Estimates from a network trained on simulations for materials that may not exist (not first-principles results):

Calculations on bilayer CoSe with ML-r2SCAN+rVV10 (remark: this method failed a lab check) yield a separation energy per unit area of 0.38 J/m^2.
Calculations on Sc14Se6S15 (P-421c, tetragonal) with ML-DFT-r2SCAN yield an average lattice thermal conductivity κ_L at 300 K without isotope scattering (Boltzmann transport equation, r2SCAN) of 3 W/m·K.
Calculations on glassy (SiO2)0.76(TiO2)0.24 with ML-DFT-r2SCAN (remark: a learned potential made the glass) yield a predicted gap with tail states of 3.7 eV.
Calculations on an amorphous SiO2/HfO2 gate stack with 75% Pr–25% Lu oxide dipole layer with ML-DFT-r2SCAN (remark: a learned potential made the glass; this method failed a lab check; the HfO2 is largely crystalline) yield a threshold-voltage change (ΔV_TH) of -0.52 V.
Calculations on the Cu (100)/BaTe (100) interface with ML-r2SCAN+rVV10 with HSE06 band edges (remark: this method failed a lab check) yield a Schottky barrier Φ_n of 0.3 eV.
With ML-DFT-r2SCAN, we obtain for RhPdZnGa (C2/m, monoclinic) a ħω_p of 5.8 eV.
Calculations on Sc3Ta2TiMo4C6 (I4/mmm, tetragonal) with ML-DFT-r2SCAN yield a predicted VBM–CBM gap of 0.0 eV.
Calculations on Lu5Pd2Sn (I4/mcm, tetragonal) with ML-DFT-r2SCAN yield a modulus of rigidity of 25 GPa.
With ML-r2SCAN with HSE06's shift, we obtain for glassy Si0.66Ta0.34O1.499N0.448 (remark: a learned potential made the glass; this method failed a lab check) a predicted Tauc bandgap E_g of 4.0 eV.
With ML-DFT-HSE06, we obtain for the (100) facet of C8H12N6O6 (P21/c, monoclinic) (from the bulk band edges) a VBM depth below vacuum of 6.7 eV.
With ML-DFT-r2SCAN, we obtain for the (001) facet of Ba2SrMgPt4O12 (Cmce, orthorhombic) (from the bulk band edges) a VBM depth below vacuum of 3.4 eV.
With ML-r2SCAN+rVV10 with HSE06 band edges, we obtain for single-layer MoSi2N4 supported on Ga (010) (remark: this method failed a lab check) a Schottky barrier Φ_n of 0.8 eV.
Calculations on the (320) facet of Ta2VNi3F21 (P-1, triclinic) (from the bulk band edges) with ML-DFT-HSE06 yield a VBM depth below vacuum of 10.5 eV.
With ML-DFT-r2SCAN, we obtain for the (001) facet of TiV4GeB2 (I4/mcm, tetragonal) a surface formation energy of 2.5 J/m^2.
With ML-DFT-r2SCAN, we obtain for neutral V_{Sr} in SrY2GeN2O10 (P-1, triclinic) (μ_Sr at the Sr-rich limit) an energy of formation of 9.8 eV.
Calculations on Pt(001) on WC-ended W2C(110) (ζ-Fe2N structure) with ML-r2SCAN+rVV10 (remark: this method failed a lab check) yield an interface separation energy of 4.9 J/m^2.
With an ML model of a dielectric-dependent hybrid+SOC, we obtain for SrSnO3/CaSnO3 on SrHf0.25Ti0.75O3(001) (remark: this method failed a lab check) a conduction band lineup (CaSnO3 measured from SrSnO3) of 0.3 eV.
Calculations on the junction between SrxCa1−xTiO3 (x = 0.5) and CaTiO3, strained to KTa0.5Sb0.5O3 (001) with an ML model of a dielectric-dependent hybrid+SOC (remark: this method failed a lab check) yield a valence band lineup (Sr0.5Ca0.5TiO3 measured from CaTiO3) of 0.1 eV.
Calculations on CdP2 (100) grown on Ta2O5 (110) with ML-r2SCAN+rVV10 with HSE06 band edges yield a valence band lineup (CdP2 measured from Ta2O5) of 2.6 eV.
With ML-r2SCAN with HSE06 band edges, we obtain for the diamond (100)/HfNi2Si2 interface (remark: this method failed a lab check) a Schottky barrier Φ_n of 4.3 eV.
With ML-r2SCAN+rVV10, we obtain for Im-3m W(111) on Cc Cu2SnS3(010) (remark: this method failed a lab check) a work of separation per unit area of 3.4 J/m^2.
Calculations on an OsFe electrode on amorphous ZrO2 with ML-DFT-r2SCAN (remark: a learned potential made the glass) yield a rigid work of separation of 2.5 J/m^2.
With ML-r2SCAN+rVV10, we obtain for amorphous Mg55Ga45 oxide (remark: a learned potential made the glass) a mass per unit volume of 4.1 g/cc.
Calculations on the (10-14) surface of SrMgSeS (R3m) with ML-r2SCAN+rVV10 yield a surface formation energy of 0.5 J/m^2.